Surrogate-model predictions

When the Ta_Hf-Li_i complex in monoclinic HfO2 [P21/c] is calculated with surrogate HSE06, the binding energy of the neutral pair is 0.82 eV.
When Sn in place of one C atom paired with interstitial F in diamond is calculated with estimated HSE06, the Fermi-level-dependent binding energy at mid-gap is 0.04 eV.
When Y substituting for Zr next to Zn at a Zr site in HfZrO4 [Pc] (an ordered alloy) is calculated with estimated HSE06, the neutral complex dissociation energy is 0.83 eV.
We ran estimated HSE06 on a vacancy on the indium site paired with a potassium interstitial in cubic InP [F-43m] (remark: shallow levels aren't counted) and found that its +1/0 charge-state transition energy above the VBM is 0.22 eV.
When the S_As-Be_i pair in zinc-blende GaAs is calculated with ML-predicted HSE06, the neutral-state association energy is 0.38 eV.
We ran ML-predicted HSE06 on Ti substituting for Ge paired with an Y_Ge substitution in quartz-type GeO2 and found that its complex binding energy, Ti_Ge(0) + Y_Ge(0) → Ti_Ge–Y_Ge(0) is 0.46 eV.
We ran ML-HSE06 on Zr on the Si sublattice with one Ta atom in place of a host Si atom as its nearest neighbour in β-Si3N4 (remark: shallow levels aren't counted) and found that its CBM-referenced depth of ε(-2/-3) is 0.17 eV.
We ran estimated HSE06 on a vacancy on the oxygen site beside silver at a zinc site in wurtzite ZnO and found that its E_B (neutral) is 1.59 eV.
We ran ML-HSE06 on the F-on-N substitution in the first coordination shell of an interstitial K atom in Si2N2O [Cmc21] (remark: shallow levels aren't counted) and found that its transition level above valence band (+3/+1) is 2.04 eV.
We ran surrogate HSE06 on As on O's site next to interstitial Na in α-quartz SiO2 and found that its fixed-charge binding energy (q = +2) is -0.82 eV.
When interstitial Ti in the 0 charge state in Ge (diamond-cubic) is calculated with ML-r2SCAN, the rate-limiting migration barrier is 1.2 eV.
We ran estimated HSE06 on interstitial Be in the first coordination shell of Se on the Te sublattice in zinc-blende CdTe and found that its binding energy (positive if they attract) (between neutral defects) is 0.28 eV.
When a complex of a V_C vacancy and a K_i interstitial in 4H-SiC [P63mc] is calculated with estimated HSE06, the neutral complex dissociation energy is 2.49 eV.
We ran surrogate HSE06 on a missing Y atom beside P at an O site in bixbyite Y2O3 and found that its binding energy (positive if they attract) (between neutral defects) is 6.68 eV.
When O on Si's site next to interstitial Ge in SiGe, ordered as zinc blende (the real alloy is random) is calculated with ML-predicted HSE06 (remark: shallow levels aren't counted), the +1/0 level relative to the VBM is 0.17 eV.
When Zr_int carrying total charge +4 in BAs (zinc-blende) is calculated with surrogate HSE06, the long-range migration barrier is 2.85 eV.